Surrogate-model predictions

Calculations on P4/mmm FePd(001) on Pnma Ir3Si4(100) with ML-predicted r2SCAN+rVV10 yield a work of interfacial separation of 4.7 J m-2.
With ML-predicted r2SCAN+rVV10, we obtain for Fm-3m KBr(110) on Pbam Bi2Al4O9(010) a work of interfacial separation of 0.3 J m-2.
With ML-predicted r2SCAN+rVV10, we obtain for Pm-3m TmTl(111) on I-42d CuAlS2(103) (remark: this method failed a lab check: work of separation) a work of interfacial separation of 2.1 J m-2.
Calculations on hexagonal Cd(10-11) deposited on cubic ThGe(100) with ML-predicted r2SCAN+rVV10 yield a work of interfacial separation of 1.6 J m-2.
Calculations on hexagonal Pd₂Si(10-10) deposited on hexagonal Re(0001) with ML-predicted r2SCAN+rVV10 yield a work of interfacial separation of 3.9 J m-2.
Calculations on cubic CaSe(100) deposited on hexagonal AgAlO₂(10-10) with ML-predicted r2SCAN+rVV10 yield a work of interfacial separation of 0.5 J m-2.
Calculations on cubic SrPd₂(110) deposited on monoclinic Ga₄GeO₈(20-1) with ML-predicted r2SCAN+rVV10 (remark: this method failed a lab check: work of separation) yield a work of interfacial separation of 1.4 J m-2.
With ML-predicted r2SCAN+rVV10, we obtain for cubic ErMg(100) deposited on trigonal CaCd₂As₂(0001) (remark: this method failed a lab check: work of separation) a work of interfacial separation of 2 J m-2.